crystal & method & remark & p-SBH [eV] \\
\hline
HgIn(10$\bar{1}$4)/CuBS$_2$(101) interface, fit 3 & ML-r²SCAN+rVV10 with HSE06 band edges & this method failed a lab check & 1.16 \\
Au(100)/Zn$_3$P$_2$(001) interface & ML-r²SCAN+rVV10 with HSE06 band edges & this method failed a lab check & 0.30 \\
TaN(11$\bar{2}$0) [P$\bar{6}$2m]/CuScO$_2$(11$\bar{2}$0) interface, fit 2 & ML-r²SCAN+rVV10 with HSE06 band edges & this method failed a lab check & 0.97 \\
VB(010)/BAs(111)B interface, fit 2 & ML-r²SCAN+rVV10 with HSE06 band edges & this method failed a lab check & 0.47 \\
Ti$_5$Si$_4$(001)/GeSe(100) interface & ML-r²SCAN+rVV10 with HSE06 band edges & this method failed a lab check & 0.80 \\
VNi$_3$(101)/MgGeN$_2$(010) interface & ML-r²SCAN+rVV10 with HSE06 band edges & this method failed a lab check & 2.70 \\
Mo(110)/ZnSiAs$_2$(110) interface & ML-r²SCAN+rVV10 with HSE06 band edges & this method failed a lab check & 0.92 \\
V(100)/BaAu$_2$P$_4$(011) interface & ML-r²SCAN+rVV10 with HSE06 band edges & this method failed a lab check & 0.41 \\